Estimated by a model fitted to DFT

compound  system  method  result
wurtzite GaN  Mn_Ga-Zn_Ga complex  estimated HSE06  binding energy associated with Mn_Ga(0) + Zn_Ga(-1) → Mn_Ga–Zn_Ga(-1) 0.2 eV
zinc-blende GaAs  Fe_Ga-Fe_i complex  ML-estimated HSE06  binding energy (positive if they attract) (Fe_Ga(0) + Fe_i(+1) → Fe_Ga–Fe_i(+1)) 0.46 eV